Estimated by a model fitted to DFT

ML-predicted r²SCAN+rVV10 run on wurtzite-stannite Cu₂CdSiSe₄(010) covered by hexagonal FeSn(20-21) (remark: this method failed a lab check: work of separation) finished: interface separation energy = 0.82 J/m2
ML-predicted r²SCAN+rVV10 run on cubic AgBr(100) covered by pyrite-type PtAs₂(100) finished: interface separation energy = 0.85 J/m2
ML-predicted r²SCAN+rVV10 run on rhombohedral Bi(01-12) covered by hexagonal Ru(10-11) finished: interface separation energy = 2.89 J/m2
ML-predicted r²SCAN+rVV10 run on hexagonal Tc(0001) covered by tetragonal NbTe₄(100) finished: interface separation energy = 1.66 J/m2